## Y₃InAs₂Te₂ (space group P3m1, no. 156)
ML-DFT (r2SCAN) results
Debye temperature: 258 K